Estimated by a model fitted to DFT

Within ML-HSE06, a single P atom replacing O with Ca occupying one Ga site as its nearest neighbour in β-Ga2O3 (remark: shallow levels aren't counted) is found to have a +2/0 level, VBM-referenced of 2.44 eV.
Within surrogate HSE06, La on Hf's site next to a vacancy of Hf in hafnon, HfSiO4 is found to have a Fermi-level-dependent binding energy at the valence band's top of 0.08 eV.
A vacancy of N next to interstitial C in α-GaN was studied in ML-HSE06, where its pair binding energy at total charge +1 equals 2.03 eV.
Ag on Ge's site next to Sb on Ge's site in germanium was studied in estimated HSE06 (remark: shallow levels aren't counted), where its transition level above valence band (0/-1) equals 0.3 eV.
The nearest-neighbour pair of Be at a site normally held by Si and Bi on the Si sublattice in 3C-SiC was studied in ML-predicted HSE06, where its binding energy of the pair in charge state +1 equals 0.26 eV.
Within ML-HSE06, a nearest-neighbor pair of a Zr_In substitution and niobium in place of one indium atom in zinc-blende InP is found to have a binding energy for E_F pinned at the valence band's top of -0.55 eV.
Within ML-predicted HSE06, Sr on the Si site beside N at an O site in α-quartz SiO2 is found to have a binding energy evaluated at mid-gap of 1.07 eV.
Zr on Al's site next to interstitial C in wurtzite AlN was studied in estimated HSE06, where its pair binding energy (Zr_Al(+1) + C_i(-1) → Zr_Al–C_i(0)) equals 1.73 eV.
Au_i, q = +3 in bixbyite Y2O3 was studied in ML-estimated HSE06, where its migration barrier equals 1.57 eV.
Within ML-estimated r2SCAN, B_int in the +3 charge state in cuprite Cu2O is found to have a kinetic barrier to long-range diffusion of 0.9 eV.
A complex of F replacing an O atom and W at a Si site in orthorhombic Si2N2O was studied in ML-HSE06, where its complex binding energy, F_O(-1) + W_Si(0) → F_O–W_Si(-1) equals 1.26 eV.
Within ML-predicted r2SCAN, B_Si–V_Si pair with charge -2 in Si in Fd-3m (diamond-cubic) is found to have an activation energy for migration of 2.16 eV.
A Hf_Sc substitution paired with substitutional Ti on the Sc sublattice in cubic Sc2O3 in Ia-3 was studied in ML-HSE06 (remark: shallow levels aren't counted), where its ε(-1/-2) referenced to the valence band edge equals 5.47 eV.
Within surrogate HSE06, the Ca_Ge substitutional defect paired with the Mn_i defect at nearest-neighbour distance in rutile GeO2 is found to have an energy gain upon Ca_Ge(-1) + Mn_i(+2) → Ca_Ge–Mn_i(+1) of 3.03 eV.
Cd migration by the vacancy mechanism in Al2O3 in R-3c (corundum, on Al's site, paired with a vacancy of Al, charge -3) was studied in ML-HSE06, where its hopping barrier for long-range diffusion equals 2.49 eV.
As on S's site next to O on S's site in bulk 2H-MoS2 was studied in estimated HSE06, where its neutral complex dissociation energy equals 0.06 eV.